Properties predicted by machine learning

[ML-DFT-HSE06] Mg2SiS4 (Pnma), (100) surface, from the bulk band edges: E_vac − E_VBM = 7.63 eV